Machine-learning estimates, not calculations

{"compound": "HfO2(100) (polar orthorhombic hafnia structure)–Ce(001) interface", "method": "ML-predicted r2SCAN+rVV10", "remark": "this method failed a lab check: a work of adhesion's change between two substrates", "work of separation [J m⁻²]": 1.92}
{"compound": "YNi2(100) [Fd-3m] on top of W(100) [Pm-3n]", "method": "ML-predicted r2SCAN+rVV10", "work of separation [J m⁻²]": 5.01}
{"compound": "NbN(100) [Fm-3m] on top of Sr2Sn(001) [Pnma]", "method": "ML-predicted r2SCAN+rVV10", "remark": "this method failed a lab check: work of separation", "work of separation [J m⁻²]": 1.01}
{"compound": "Co(111) [Fm-3m] on top of YCu5(11-21) [P6/mmm]", "method": "ML-predicted r2SCAN+rVV10", "work of separation [J m⁻²]": 3.38}
{"compound": "NiAl(110) [Pm-3m] on top of Ca3WO6(10-1) [P2_1/c]", "method": "ML-predicted r2SCAN+rVV10", "remark": "this method failed a lab check: work of separation", "work of separation [J m⁻²]": 1.44}
{"compound": "Pd3Sn(111) [Pm-3m] on top of YH2(111) [Fm-3m]", "method": "ML-predicted r2SCAN+rVV10", "work of separation [J m⁻²]": 2.18}
{"compound": "Mg(10-10) [P6_3/mmc] on top of Nb3S4(10-10) [P6_3/m]", "method": "ML-predicted r2SCAN+rVV10", "work of separation [J m⁻²]": 1.31}
{"compound": "TiO2(110) (brookite structure)–Pt(111) interface", "method": "ML-predicted r2SCAN+rVV10", "remark": "this method failed a lab check: a work of adhesion's change between two substrates", "work of separation [J m⁻²]": 0.86}
{"compound": "BN(0001) [P6_3/mmc] on top of BaZrN2(001) [P4/nmm]", "method": "ML-predicted r2SCAN+rVV10", "work of separation [J m⁻²]": 0.43}
{"compound": "MoN-terminated MoN(11−20) (δ-MoN structure)–NiAl(110) interface", "method": "ML-predicted r2SCAN+rVV10", "remark": "this method has passed no lab check, and failed one on pairs that react", "work of separation [J m⁻²]": 2.8}
{"compound": "CaMg2N2(10-11) [P-3m1] on top of MgAl2C2(10-11) [P-3m1]", "method": "ML-predicted r2SCAN+rVV10", "work of separation [J m⁻²]": 2.75}
{"compound": "Pnma Ir2Si(001) on Fm-3m Mg2Si(110)", "method": "ML-predicted r2SCAN+rVV10", "remark": "this method failed a lab check: work of separation", "work of separation [J m⁻²]": 3.1}
{"compound": "Li3PO4(110) (lithiophosphate structure)–Pb(111) interface", "method": "ML-predicted r2SCAN+rVV10", "remark": "this method failed a lab check: a work of adhesion's change between two substrates", "work of separation [J m⁻²]": 0.32}
{"compound": "Fd-3m HfMo2(110) on Fd-3m LuIr2(100)", "method": "ML-predicted r2SCAN+rVV10", "work of separation [J m⁻²]": 4.84}
{"compound": "Th(110) [Fm-3m] on top of YF3(010) [Pnma]", "method": "ML-predicted r2SCAN+rVV10", "remark": "this method failed a lab check: work of separation", "work of separation [J m⁻²]": 0.67}
{"compound": "I-42m Cu2HgSiTe4(110) on Pm-3m CsAu(110)", "method": "ML-predicted r2SCAN+rVV10", "work of separation [J m⁻²]": 0.67}
{"compound": "Ir2Si(100) [Pnma] on top of Y4C5(100) [Pbam]", "method": "ML-predicted r2SCAN+rVV10", "work of separation [J m⁻²]": 3.03}
{"compound": "TmIn3(110) [Pm-3m] on top of YH2(110) [Fm-3m]", "method": "ML-predicted r2SCAN+rVV10", "work of separation [J m⁻²]": 1.58}
{"compound": "Ni3Si(111) [Pm-3m] on top of YSe(100) [Fm-3m]", "method": "ML-predicted r2SCAN+rVV10", "work of separation [J m⁻²]": 2.26}
{"compound": "Fm-3m HoTe(100) on P-6m2 ZrTe(10-10)", "method": "ML-predicted r2SCAN+rVV10", "work of separation [J m⁻²]": 0.67}
{"compound": "Zr3Te(110) [I-4] on top of Ir2P(100) [Fm-3m]", "method": "ML-predicted r2SCAN+rVV10", "work of separation [J m⁻²]": 6.32}
{"compound": "Co(0001) [P6_3/mmc] on top of Na2O(111) [Fm-3m]", "method": "ML-predicted r2SCAN+rVV10", "remark": "this method failed a lab check: work of separation", "work of separation [J m⁻²]": 0.62}
{"compound": "NbPd3(001) [I4/mmm] on top of MgAs4(101) [P4_12_12]", "method": "ML-predicted r2SCAN+rVV10", "remark": "this method failed a lab check: work of separation", "work of separation [J m⁻²]": 2.48}
{"compound": "HoHg(110) [Pm-3m] on top of Ir2Si(010) [Pnma]", "method": "ML-predicted r2SCAN+rVV10", "work of separation [J m⁻²]": 3.43}